Predictions of a model fitted to DFT for possibly hypothetical materials (not calculations)

At the ML-r²SCAN level, a (1 0 0) slab of Al₂GeSe (space group Pna2₁) shows an E_surf of 0.68 J/m².